K2TlIn3HgCl10 (space group P1)
functional: ML-r²SCAN+rVV10
electron effective mass: 1.44 m0